Surrogate-model predictions

- 3C-SiC, Lu on C's site next to interstitial K: surrogate HSE06 pair binding energy for a Fermi level at mid-gap 0.39 eV
- wurtzite AlN, single Y atom replacing Al directly beside the Zn_Al substitutional defect: ML-predicted HSE06 binding energy with pair and constituents neutral 0.16 eV